{"formula": "SrTe", "sg": "No. 62", "case": "Vac_Te migration, ion charge: -2, path: the easiest", "xc": "ML-HSE06 on a learned potential's paths", "migration barrier [eV]": 1.37}